Machine-learning estimates, not calculations

Q: What does ML-estimated HSE06 give for a complex of Lu on the Hf site and S on the O site (LuHf–SO) in HfO2 (Pca21) (remark: shallow levels aren't counted)?
A: The charge-state transition level (3-/2-) referenced to the VBM is 5.98 eV.